According to ML-HSE06 on a learned potential's paths, Te hopping between interstitial positions in tetragonal AlGaZnTe₄ in I4̄ (path: the easiest) has a migration barrier of 0.4 eV.